Neural-network predictions for known or invented materials (not calculations)

When trigonal Bi2TeSeCl2 in P3m1, No. 156 is calculated with ML-r2SCAN+rVV10, the electron effective mass is 0.32 m_0.